tetragonal HfInSn (001) surface (P4/nmm) by ML-DFT (r2SCAN) -> electron work function 4.18 eV
Re (P63/mmc), dilute Cu solute by ML-DFT (r2SCAN) -> dissolution energy from the elemental solute 0.74 eV
Cu2As/AlGaN2 (0001) Schottky contact by ML-r2SCAN with HSE06 band edges (remark: this method failed a lab check) -> electron Schottky barrier 1.59 eV
amorphous Si50Ni41La9 oxide by ML-r2SCAN+rVV10 (remark: a learned potential made the glass) -> mass density (ρ) 3.67 g/cm^3
LaLu0.75Y0.25O3/Ba0.5Pb0.5SnO3 heterojunction grown on KTaO3(001) by an ML model of a dielectric-dependent hybrid + spin-orbit coupling (remark: this method failed a lab check) -> VBM of LaLu0.75Y0.25O3 relative to Ba0.5Pb0.5SnO3 0.43 eV
delafossite CuCrO2 (1-102) on orthorhombic Au2O3 (010) by ML-r2SCAN+rVV10 with HSE06 band edges -> VBM of CuCrO2 relative to Au2O3 0.18 eV
orthorhombic Na2CaCl4 (110) surface (Pna21), from the bulk band edges by ML-r2SCAN+rVV10 -> ionization potential 7.62 eV
Ag (111)/single-layer GeS by ML-r2SCAN+rVV10 with HSE06 band edges (remark: this method failed a lab check) -> electron Schottky barrier 0.90 eV